Note that the room-temperature ML-estimated band gap energy of In2Se2.87Te0.13 is 1.28 eV.
Note that the room-temperature ML-estimated band gap energy of As4HgIn4S is 0.59 eV.
Note that the room-temperature ML-estimated band gap energy of O4PRh is 1.70 eV.
Note that the room-temperature ML-estimated band gap energy of La1.176Ho0.024Sr2.7IrO7.35 is 1.44 eV.
Note that the room-temperature ML-estimated band gap energy of Gd4La6O15Te6Zn6 is 1.85 eV.
Note that the room-temperature ML-estimated band gap energy of Si2.5Zr0.5N4 is 4.85 eV.
Note that the room-temperature ML-estimated band gap energy of BiCuOS0.57Se0.43 is 0.68 eV.
Note that the room-temperature ML-estimated band gap energy of Na2SrGe0.2Sn0.8S4 is 2.85 eV.
Note that the room-temperature ML-estimated band gap energy of BaMg2N2 is 2.27 eV.
Note that the room-temperature ML-estimated band gap energy of Nd3Mg0.5SiS6.3Te0.7 is 2.31 eV.
Note that the room-temperature ML-estimated band gap energy of Zn0.08Cd0.92Te is 1.78 eV.
Note that the room-temperature ML-estimated band gap energy of Sr0.6Ba0.4B2F8 is 10.86 eV.
Note that the room-temperature ML-estimated band gap energy of Cu2ZnSn0.66Ge0.34S4 is 1.63 eV.
Note that the room-temperature ML-estimated band gap energy of In0.9Ga0.1P0.95 is 1.60 eV.
Note that the room-temperature ML-estimated band gap energy of Li2GeSe3 is 1.86 eV.
Note that the room-temperature ML-estimated band gap energy of K0.2Ag0.8HoS2 is 2.82 eV.